Properties predicted by machine learning for real and hypothetical materials

ML-r²SCAN gives Ca5Pd3 (I4/mcm, #140) an estimated band gap E_g of 0.00 eV.
ML-r²SCAN predicts that Ag6GaIn2 (P-62m, #189) has an estimated band gap E_g of 0.00 eV.